Surrogate-model predictions

Si (elemental silicon), Si–Ti defect pair (Si$_{\mathrm{i}}$–Ti$_{\mathrm{Si}}$) | estimated HSE06 | E$_{bind}$ for Fermi energy at the valence band edge (positive = bound) 0.92 eV
monoclinic zirconium(IV) oxide, Te–Sc defect pair (TeO–ScZr) | ML-predicted HSE06 | E$_{bind}$ for (Sc$_{\mathrm{Zr}}$-Te$_{\mathrm{O}}$)$^{+}$ from Sc$_{\mathrm{Zr}}^{-}$ + Te$_{\mathrm{O}}^{2+}$ (positive = bound) 1.11 eV
ferroelectric orthorhombic hafnium(IV) oxide, H–B defect pair (H$_{\mathrm{i}}$–B$_{\mathrm{Hf}}$) | ML-estimated HSE06 | E$_{bind}$ for (B$_{\mathrm{Hf}}$-H$_{\mathrm{i}}$)$^{2+}$ from B$_{\mathrm{Hf}}^{+}$ + H$_{\mathrm{i}}^{+}$ (positive = bound) 0.99 eV
anatase TiO2 (space group I41/amd), Mo on Ti's site next to interstitial Ni | ML-HSE06 | E$_{bind}$ for (Mo$_{\mathrm{Ti}}$-Ni$_{\mathrm{i}}$)$^{0}$ from Mo$_{\mathrm{Ti}}^{0}$ + Ni$_{\mathrm{i}}^{0}$ (positive = bound) 0.19 eV
4H-SiC (space group P63mc), F on C's site next to Se on Si's site | ML-predicted HSE06 | E$_{bind}$ for (F$_{\mathrm{C}}$-Se$_{\mathrm{Si}}$)$^{0}$ from F$_{\mathrm{C}}^{0}$ + Se$_{\mathrm{Si}}^{0}$ (positive = bound) 2.83 eV